Learned estimates of DFT results for materials that may not exist:

| compound | space group | theory | below-gap reflectance |
|---|---|---|---|
| tetragonal BaCu4BeO17P4 | P42_12 | ML-HSE06 | 0.08 |